Compound; Functional; Rigid work of separation [J/m2]
PdS2 monolayer/graphite; ML-r²SCAN+rVV10; 0.31
MoSSe monolayer (Se side down)/Td-MoTe2; ML-r²SCAN+rVV10; 0.27